ML-r2SCAN+rVV10 predicts that the (201) surface of trifluorophosphine (PF3) [Fd-3] has a surface energy σ of 0.06 J/m^2. ML-r2SCAN+rVV10 gives the (10-12) surface of Sr3GaSb3 [P63/m] a surface energy σ of 0.61 J/m^2.